Surrogate-model predictions

At the ML-estimated r2SCAN+rVV10 level, P4/mbm Mo3B2(201) on P-6m2 TaN(10-10) shows a work of separation of 2.75 J/m². According to ML-estimated r2SCAN+rVV10, BaNb4O6 (001) (P4/mmm)/C (0001) (P63/mmc) has a work of separation of 0.78 J/m². According to ML-estimated r2SCAN+rVV10, TaS2 (0001) (P63/mmc)/YSi2 (10-10) (P6/mmm) has a work of separation of 0.73 J/m². According to ML-estimated r2SCAN+rVV10, Ir4Si5 (001) (P21/m)/LaNbO4 (010) (C2/c) (remark: this method failed a lab check: work of separation) has a work of separation of 1.41 J/m².